Properties predicted by machine learning for known or invented materials:

We ran ML-HSE06 + SOC on the junction between AlAs0.5P0.5 and In0.625Ga0.375As (substrate: GaAs(001)) (remark: this method failed a lab check) and found that its hole barrier from the first layer into the second is -0.95 eV.
When orthorhombic La2Si3 (space group Imm2) is calculated with ML-DFT-r2SCAN, the shear modulus is 47.1 GPa.
When the (01-15) surface of ZrPd4Al3 (space group R-3m) is calculated with ML-RPBE, the adsorption energy of S by RPBE is -2.19 eV.
We ran ML-DFT-r2SCAN on cubic VSnCoZr (space group F-43m) and found that its formation energy is -0.23 eV per atom.
When amorphous Mo53Si39Li8 oxide is calculated with ML-DFT-r2SCAN (remark: a learned potential made the glass), the static dielectric constant is 7.8.
We ran ML-DFT-r2SCAN on orthorhombic UO8H7P3 (space group P212121) and found that its mean lattice thermal conductivity with one isotope of each element at 300 K by the Boltzmann equation in r2SCAN is 0.98 W/(m K).
When trigonal SnWTi8C8As2 (space group P-3m1) is calculated with ML-DFT-r2SCAN, the bulk modulus is 183 GPa.
We ran ML-HSE06 + SOC on GaAs0.5Sb0.5/InAs on InAs(001) (remark: this method failed a lab check) and found that its hole barrier from the first layer into the second is 0.45 eV.
We ran ML-DFT-r2SCAN on Ni3Ge/6H-SiC(0001) and found that its interface energy is 1.25 J/m².
When VNi2/Ga2AsSb(001) is calculated with ML-DFT-r2SCAN, the interface energy is 0.82 J/m².
We ran ML-r²SCAN+rVV10 on orthorhombic calcium bisulfide (space group Pnnm) and found that its bulk modulus is 24.5 GPa.
When monoclinic Cu6Co3Mn2Y10Ba4O30 (space group P21/c) is calculated with ML-r²SCAN+U, the mean electron effective mass is 4.7 electron masses.